Surrogate-model predictions for known or invented materials (not simulated directly)

We ran ML-r²SCAN on Zn$_6$Nd$_2$La (space group P3m1) and found that its E$_f$ is -0.35 eV per atom. We ran ML-HSE06 + SOC on an In$_{0.6875}$Ga$_{0.3125}$As/GaAs$_{0.8125}$P$_{0.1875}$ heterostructure grown on AlAs$_{0.9375}$Sb$_{0.0625}$(001) (remark: this method failed a lab check) and found that its conduction band offset of GaAs$_{0.8125}$P$_{0.1875}$ with respect to In$_{0.6875}$Ga$_{0.3125}$As is 0.57 eV. We ran ML-r2SCAN+rVV10 with HSE06 band edges on Ce (111) in contact with La$_2$SiO$_5$ (100) and found that its E$_c$ − E$_F$ at the interface is 1.52 eV. When Pd and Fe on each other's sites in Pd$_5$Fe$_3$VSe$_5$ (space group P4/mmm) (charge: 0) is calculated with ML-r²SCAN, the ΔE for site exchange of a nearby atom pair is 0.50 eV. When Be$_2$Ac$_2$O$_5$(11$\bar{2}$) (space group C2/c) is calculated with ML-r²SCAN, the ionization potential is 5.12 eV. We ran ML-r²SCAN on glassy Al$_2$O$_3$-La$_2$O$_3$-MgO-SiO$_2$ (molar ratio 59.3:10.2:16.9:13.6) (remark: a learned potential made the glass) and found that its formation energy is -3.18 eV per atom. We ran ML-HSE on the (0001) surface of InBO3 (space group P63/mmc) (from the bulk band edges) and found that its ionization potential is 8.03 eV. When P63mc CdS(10-10) on P4/nmm BaZrN2(001) is calculated with ML-r2SCAN+rVV10 (remark: this method failed a lab check), the work of separation W$_{sep}$ is 0.96 J/m^2.